Predictions of a model fitted to DFT for known or invented materials (not first-principles results)

Crystal	Theory	Remark	Electron barrier height [eV]
tetragonal In(001) on top of orthorhombic MoO3(100)	ML-r²SCAN+rVV10 with HSE06 band edges	this method failed a lab check	0.3
trigonal TiTe2(0001) on top of cubic HfPdSn(110)	ML-r²SCAN+rVV10 with HSE06 band edges	this method failed a lab check	0.1
cubic Ag(110) on top of cubic ZnSe2(110)	ML-r²SCAN+rVV10 with HSE06 band edges	this method failed a lab check	1.0
P4/nmm ZrS(001) on Cmce BaSiN2(010)	ML-r²SCAN+rVV10 with HSE06 band edges	this method failed a lab check	3.8
tetragonal NbGa3(001) on top of rhombohedral RbNdO2(0001)	ML-r²SCAN+rVV10 with HSE06 band edges	this method failed a lab check; 4f levels left out	4.1
hexagonal Dy(10-10) on top of tetragonal GeO2(100)	ML-r²SCAN+rVV10 with HSE06 band edges	this method failed a lab check; 4f levels left out	-0.2
Fm-3m NbN(100) on P-6m2 InSe(0001)	ML-r²SCAN+rVV10 with HSE06 band edges	this method failed a lab check	-0.2
orthorhombic Ir2Si(001) on top of SnSe(100) (Pnma)	ML-r²SCAN+rVV10 with HSE06 band edges	this method failed a lab check	0.4
cubic Pd(111) on top of cubic LaN(100)	ML-r²SCAN+rVV10 with HSE06 band edges	this method failed a lab check	-0.1
cubic HfRu(100) on top of cubic SrS(100), lattice match 2	ML-r²SCAN+rVV10 with HSE06 band edges	this method failed a lab check	0.5
orthorhombic CaAg(111) on top of monoclinic Al2O3(100)	ML-r²SCAN+rVV10 with HSE06 band edges	this method failed a lab check	1.2
orthorhombic NbB(010) on top of tetragonal BiOF(001)	ML-r²SCAN+rVV10 with HSE06 band edges	this method failed a lab check	0.7
hexagonal WC(10-10) on top of tetragonal BiOI(001)	ML-r²SCAN+rVV10 with HSE06 band edges	this method failed a lab check	0.4
cubic Ir(110) on top of cubic CaO(100), lattice match 2	ML-r²SCAN+rVV10 with HSE06 band edges	this method failed a lab check	2.4
cubic FeNi3(111) on top of rhombohedral RbLaO2(0001), lattice match 2	ML-r²SCAN+rVV10 with HSE06 band edges	this method failed a lab check	4.1
C2/m Nb2Se(001) on F-43m LiZnN(110)	ML-r²SCAN+rVV10 with HSE06 band edges	this method failed a lab check	0.5
Fddd TiGe2(001) on P42/mnm SnO2(100), fit 2	ML-r²SCAN+rVV10 with HSE06 band edges	this method failed a lab check	-0.4
Fm-3m ThN(100) on R3m BaTiO3(11-20)	ML-r²SCAN+rVV10 with HSE06 band edges	this method failed a lab check	0.3
orthorhombic PtSi(100) on top of tetragonal Th2N2Te(103)	ML-r²SCAN+rVV10 with HSE06 band edges	this method failed a lab check	1.2
cubic PrPt2(100) on top of tetragonal CuGaS2(110)	ML-r²SCAN+rVV10 with HSE06 band edges	this method failed a lab check; 4f levels left out	1.1
hexagonal HfB2(10-11) on top of cubic CdTe(110)	ML-r²SCAN+rVV10 with HSE06 band edges	this method failed a lab check	0.0
tetragonal Mo5Si3(110) on top of monoclinic Te2O5(001)	ML-r²SCAN+rVV10 with HSE06 band edges	this method failed a lab check	0.7
Fm-3m Co2MnSn(100) on Pm-3m RbAu(110)	ML-r²SCAN+rVV10 with HSE06 band edges	this method failed a lab check	-0.1
rhombohedral Mo3Te4(10-11) on top of tetragonal HgCdTe2(100) [zincblende (110)]	ML-r²SCAN+rVV10 with HSE06 band edges	this method failed a lab check	0.1
cubic Mo(111) on top of monoclinic Ba2Bi2O5(10-1)	ML-r²SCAN+rVV10 with HSE06 band edges	this method failed a lab check	0.2
hexagonal Ti2AlC(0001) on top of monoclinic XeF4(100)	ML-r²SCAN+rVV10 with HSE06 band edges	this method failed a lab check	1.6
Pbcn Mo2C(101) on R-3c TeO3(0001)	ML-r²SCAN+rVV10 with HSE06 band edges	this method failed a lab check	-0.3
hexagonal TaS2(0001) on top of rhombohedral KYS2(0001)	ML-r²SCAN+rVV10 with HSE06 band edges	this method failed a lab check	3.0
hexagonal Ti2InN(10-10) on top of tetragonal ThO2(112)	ML-r²SCAN+rVV10 with HSE06 band edges	this method failed a lab check	1.6
cubic Ni(111) on top of cubic CrN(100)	ML-r²SCAN+rVV10 with HSE06 band edges	this method failed a lab check	0.4
cubic NdS(100) on top of rhombohedral RbTmO2(0001)	ML-r²SCAN+rVV10 with HSE06 band edges	this method failed a lab check; 4f levels left out	4.4
TaN(10-11) (P-62m) on top of monoclinic Gd3BiO3(20-1)	ML-r²SCAN+rVV10 with HSE06 band edges	this method failed a lab check; 4f levels left out	0.9